Task: estimate the ML-DFT-r2SCAN result for a neutral copper-site vacancy (V_Cu) in TiCuRu (F4̄3m) (copper-rich environment).
Answer: formation energy 1.16 eV

Task: estimate the ML-DFT-r2SCAN result for a neutral Rh vacancy in Ti3TcRh2 (P4/mmm) (Rh-rich).
Answer: formation energy 2.30 eV

Q: What does ML-DFT-r2SCAN give for a neutral scandium-site vacancy (V_Sc) in ScHfRhZn (P4mm) (scandium-rich environment)?
A: The formation energy is 2.19 eV.

Task: estimate the ML-DFT-r2SCAN result for a neutral Sn vacancy in Nb26Pd27Sn27 (F-43m) (Sn-rich).
Answer: formation energy 3.61 eV

Task: estimate the ML-DFT-r2SCAN result for a neutral S vacancy in Ho4SiSnSeS (Cmcm) (S-rich).
Answer: formation energy 5.14 eV

Task: estimate the ML-DFT-r2SCAN result for a neutral nitrogen-site vacancy (V_N) in TiY₄O₂N₄ (P1̄) (nitrogen-rich environment).
Answer: formation energy 3.43 eV

Q: What does ML-r2SCAN+rVV10 give for a neutral zinc-site vacancy (V_Zn) in AgCu₂Zn₆ (P6̄m2) (zinc-rich environment)?
A: The formation energy is 0.41 eV.

Task: estimate the ML-DFT-r2SCAN result for a neutral oxygen-site vacancy (V_O) in Cu₃MoO₆ (C2/c) (oxygen-rich environment).
Answer: formation energy 2.29 eV

Q: What does ML-DFT-r2SCAN give for a neutral oxygen-site vacancy (V_O) in CdRuO₃ (Pm3̄m) (oxygen-rich environment)?
A: The formation energy is 2.95 eV.

Q: What does ML-DFT-r2SCAN give for a neutral plutonium-site vacancy (V_Pu) in Tl₂PbPuS₄ (P2/m) (plutonium-rich environment)?
A: The formation energy is 7.00 eV.

Q: What does ML-DFT-r2SCAN give for a neutral O vacancy in Nb2VO6 (P42/mnm) (O-rich)?
A: The formation energy is 5.94 eV.

Task: estimate the ML-DFT-r2SCAN result for a neutral niobium-site vacancy (V_Nb) in Nb₅Cl₃ (I4/mcm) (niobium-rich environment).
Answer: formation energy 1.22 eV

Task: estimate the ML-DFT-r2SCAN result for a neutral mercury-site vacancy (V_Hg) in La₂Ac₂RuHg₂ (C2/m) (mercury-rich environment).
Answer: formation energy 1.38 eV

Q: What does ML-DFT-r2SCAN give for a neutral molybdenum-site vacancy (V_Mo) in silver indium molybdate (P2/c) (molybdenum-rich environment)?
A: The formation energy is 11.23 eV.

Task: estimate the ML-DFT-r2SCAN result for a neutral platinum-site vacancy (V_Pt) in Pt₃Y₂ (P6₃/mmc) (platinum-rich environment).
Answer: formation energy 1.87 eV

Q: What does ML-DFT-r2SCAN give for a neutral N vacancy in Li4VN4 (P-1) (N-rich)?
A: The formation energy is 0.88 eV.

Task: estimate the ML-r2SCAN+U result for a neutral oxygen-site vacancy (V_O) in SrMnSeO₆ (P312) (oxygen-rich environment).
Answer: formation energy 2.71 eV

Task: estimate the ML-DFT-r2SCAN result for a neutral oxygen-site vacancy (V_O) in Ba₁₇O₁₆ (I4/m) (oxygen-rich environment).
Answer: formation energy 6.04 eV

Task: estimate the ML-r2SCAN+U result for a neutral barium-site vacancy (V_Ba) in Ba₃InCrO₆ (R3̄c) (barium-rich environment).
Answer: formation energy 6.86 eV

Q: What does ML-r2SCAN+rVV10 give for a neutral O vacancy in TaOBr2 (C2) (O-rich)?
A: The formation energy is 5.88 eV.

Q: What does ML-DFT-r2SCAN give for a neutral indium-site vacancy (V_In) in CaPdIn (Pnma) (indium-rich environment)?
A: The formation energy is 1.85 eV.

Task: estimate the ML-DFT-r2SCAN result for a neutral O vacancy in Lu2Pd2O7 (Pnnm) (O-rich).
Answer: formation energy 2.09 eV

Q: What does ML-DFT-HSE06 give for a neutral oxygen-site vacancy (V_O) in KTP-type KSnO(PO₄) (oxygen-rich environment)?
A: The formation energy is 3.97 eV.

Task: estimate the ML-r2SCAN+rVV10 result for a neutral Se vacancy in TlInSe2 (C2/c) (Se-rich).
Answer: formation energy 2.10 eV

Q: What does ML-DFT-r2SCAN give for a neutral germanium-site vacancy (V_Ge) in ZrTa₅ZnGePt (C2/m) (germanium-rich environment)?
A: The formation energy is 3.60 eV.

Q: What does ML-DFT-r2SCAN give for a neutral O vacancy in IrTaO4 (Cmmm) (O-rich)?
A: The formation energy is 4.14 eV.

Q: What does ML-DFT-r2SCAN give for a neutral strontium-site vacancy (V_Sr) in Sr₃Zn₄Ga₂ (C2/m) (strontium-rich environment)?
A: The formation energy is 2.48 eV.

Q: What does ML-DFT-r2SCAN give for a neutral arsenic-site vacancy (V_As) in Be₂Si₂As₃P (C2) (arsenic-rich environment)?
A: The formation energy is 3.45 eV.

Q: What does ML-DFT-HSE06 give for a neutral oxygen-site vacancy (V_O) in Ge₉O₃N₁₀ (P6₃) (oxygen-rich environment)?
A: The formation energy is 2.99 eV.

Task: estimate the ML-DFT-r2SCAN result for a neutral sodium-site vacancy (V_Na) in NaLaNb₄O₁₂ (I4/mmm) (sodium-rich environment).
Answer: formation energy 4.70 eV

Task: estimate the ML-DFT-r2SCAN result for a neutral Ca vacancy in CaPt2Bi2 (Cmcm) (Ca-rich).
Answer: formation energy 3.03 eV

Task: estimate the ML-DFT-r2SCAN result for a neutral cadmium-site vacancy (V_Cd) in Li₂CdBr₄ (Pnma) (cadmium-rich environment).
Answer: formation energy 4.07 eV